Machine-learning estimates, not calculations

## cubic CdS(100)/tetragonal Cu2ZnSiTe4(001)
ML-r2SCAN+rVV10 results
work of separation: 1.22 J/m²

## cubic LaB6(111)/cubic MgAl2O4(111)
ML-r2SCAN+rVV10 results
remark: this method failed a lab check: work of separation
work of separation: 1.85 J/m²

## hexagonal LaCu2(0001)/hexagonal Ru(10-10)
ML-r2SCAN+rVV10 results
work of separation: 3.53 J/m²

## hexagonal Co(0001)/rhombohedral SbI3(0001)
ML-r2SCAN+rVV10 results
remark: this method failed a lab check: work of separation
work of separation: 0.91 J/m²

## orthorhombic PtSi(100)/orthorhombic CdP2(110)
ML-r2SCAN+rVV10 results
remark: this method failed a lab check: work of separation
work of separation: 1.73 J/m²

## tetragonal Mn2Au(001)/rhombohedral LaCuO2(01-12)
ML-r2SCAN+rVV10 results
remark: this method failed a lab check: work of separation
work of separation: 1.47 J/m²

## monoclinic tungsten trioxide-type WO3(010)–Hf(0001) interface
ML-r2SCAN+rVV10 results
remark: this method failed a lab check: a work of adhesion's change between two substrates
work of separation: 3.65 J/m²

## Cmcm BaZnOS(110) on Fd-3m Mg2GeO4(111)
ML-r2SCAN+rVV10 results
work of separation: 1.89 J/m²

## CuAu(101) on InTaO4(−111) (wolframite structure)
ML-r2SCAN+rVV10 results
remark: this method failed a lab check: a work of adhesion's change between two substrates
work of separation: 0.96 J/m²

## cubic AcH2(110)/tetragonal BaTiO3(210)
ML-r2SCAN+rVV10 results
remark: this method failed a lab check: work of separation
work of separation: 1.63 J/m²

## cubic ErAs(100)/tetragonal La2BiO2(101)
ML-r2SCAN+rVV10 results
work of separation: 0.95 J/m²

## cubic VFeSb(100)/cubic MgAl2O4(100)
ML-r2SCAN+rVV10 results
work of separation: 1.94 J/m²